* trigonal Zr₂NiPd₃Al₂ (P3m1, #156): ML-r²SCAN Debye temperature 352 K
* cubic Ru₂SnGe (Fm3̄m, #225): ML-r²SCAN Debye temperature 327 K
* orthorhombic V₆Mo₅Ge (Immm, #71): ML-r²SCAN Debye temperature 440 K
* monoclinic ScAgBa₆ (C2/m, #12): ML-r²SCAN Debye temperature 116 K
* tetragonal Y₅ZnCu₂Ag₂Sn₂ (I4/mmm, #139): ML-r²SCAN Debye temperature 268 K
* tetragonal BeLu₃Si₄ (I4̄2m, #121): ML-r²SCAN Debye temperature 380 K
* triclinic B₁₈H₁₀Ca₂LiO₁₄ (P1̄, #2): ML-r²SCAN+rVV10 Debye temperature 432 K
* monoclinic Mg₁₆Al₈ZnCu₇ (Pm, #6): ML-r²SCAN Debye temperature 427 K
* orthorhombic Pb₃Se₂S₂ (Pnnn, #48): ML-r²SCAN Debye temperature 161 K
* monoclinic La₂ZrSi₂ (C2/m, #12): ML-r²SCAN Debye temperature 307 K
* orthorhombic Sc₅AlCd₃Ag₄Sn (Pmma, #51): ML-r²SCAN Debye temperature 279 K
* RbMnP (P21): ML-r²SCAN+rVV10 Debye temperature 255 K
* Ag2P6Au (I222): ML-r²SCAN Debye temperature 281 K
* rhombohedral YHoTe₃ (R3m, #160): ML-r²SCAN+rVV10 Debye temperature 169 K
* orthorhombic Mn₄GeSe₈ (F222, #22): ML-r²SCAN Debye temperature 203 K
* Mg5TiNiGe2 (P63mc): ML-r²SCAN Debye temperature 418 K
* monoclinic SrLaTm₂Sc₉O₁₉ (P2₁, #4): ML-r²SCAN Debye temperature 565 K
* tetragonal VTi₂Al₅ (P4₂/nmc, #137): ML-r²SCAN Debye temperature 631 K
* triclinic Y₄Eu₃CuO₁₂ (P1̄, #2): ML-r²SCAN+U Debye temperature 446 K
* orthorhombic Nb₃Zr₃ScBi₂ (Cmc2₁, #36): ML-r²SCAN Debye temperature 270 K
* rhombohedral Ca₃Sc₂Al₇ (R3̄m, #166): ML-r²SCAN Debye temperature 515 K
* monoclinic Sc₂WSi₂ (C2/m, #12): ML-r²SCAN Debye temperature 457 K
* tetragonal Sc₄TiPt₅ (P4/mmm, #123): ML-r²SCAN Debye temperature 252 K
* triclinic NaSn(NO₃)₃ (P1̄, #2): ML-r²SCAN Debye temperature 267 K
* orthorhombic SrZn₇Al₅ (Imm2, #44): ML-r²SCAN Debye temperature 366 K
* tetragonal Dy₂ErCu₆P₅ (P4̄, #81): ML-r²SCAN Debye temperature 372 K
* cubic La₆Hf₃Co₃SbN₁₀ (Pm3̄m, #221): ML-r²SCAN Debye temperature 419 K
* cubic SrLaGeMg (F4̄3m, #216): ML-r²SCAN Debye temperature 243 K
* orthorhombic Fe₁₄Co₁₁Sn₁₄Ge (Pna2₁, #33): ML-r²SCAN Debye temperature 334 K
* tetragonal SrCuMn₄Si₂ (P4/mmm, #123): ML-r²SCAN Debye temperature 386 K
* MgPtLaCu (R-3): ML-r²SCAN Debye temperature 207 K
* Au4Ni3In (R-3m): ML-r²SCAN Debye temperature 193 K